Surrogate-model predictions

Q: What does ML-r2SCAN+rVV10 give for CuBr(110) with a Pt2Te3(0001) overlayer (remark: this method failed a lab check: work of separation)?
A: The work per unit area to separate the interface into two free surfaces is 0.23 J/m^2.

Task: estimate the ML-r2SCAN+rVV10 result for P21/c MoO2(10-1) on Fm-3m Pt(100).
Answer: work per unit area to separate the interface into two free surfaces 2 J/m^2